Surrogate-model predictions

- theta-Al$_2$O$_3$, B replacing Al neighboring a F interstitial ($\mathrm{B_{Al}}$–$\mathrm{F_{i}}$): ML-hybrid DFT (HSE06) (remark: shallow levels aren't counted) trap level E$_t$ − E$_v$ (+/0) 0.96 eV